Surrogate-model predictions

wurtzite AlN (P63mc), nearest-neighbor pair of a vacant aluminum site and an arsenic atom occupying an aluminum site | surrogate HSE06 | binding energy (positive if they attract) (As_Al(+2) + v_Al(0) → As_Al–v_Al(+2)): 0.62 eV
monoclinic HfO2, Be occupying one Hf site immediately neighbouring Nb occupying one Hf site | ML-predicted HSE06 | binding energy (positive if they attract) (Be_Hf(-2) + Nb_Hf(+1) → Be_Hf–Nb_Hf(-1)): 0.78 eV
zinc-blende GaAs, Mn_Ga-Li_i pair | estimated HSE06 | complex binding energy with E_F at the conduction band's bottom: 0.45 eV
4H-SiC (P63mc), one Be atom in an interstitial position adjacent to the Ti_Si substitutional defect | estimated HSE06 | energy lowering upon pairing, Ti_Si(0) + Be_i(+2) → Ti_Si–Be_i(+2): 0.77 eV
quartz (SiO2) (P3221), nearest-neighbor pair of a Li atom at an interstitial site and Fe replacing a Si atom | estimated HSE06 (remark: shallow levels aren't counted) | transition level below conduction band (+1/0): 6.73 eV
monoclinic ZrO2, In_Zr substitutional defect adjacent to the Be_Zr substitutional defect | estimated HSE06 | binding energy (positive if they attract) (Be_Zr(-2) + In_Zr(-1) → Be_Zr–In_Zr(-3)): -0.1 eV
HfZrO4 (Pc), nearest-neighbor pair of an O atom at an interstitial site and Mg at a Zr site, an ordered alloy | surrogate HSE06 (remark: shallow levels aren't counted) | (+1/0) level measured from the valence band maximum: 0.86 eV
Al2O3, W on Al moving with a neighbouring V_Al with charge 0, θ-phase | estimated HSE06 | migration barrier: 3.01 eV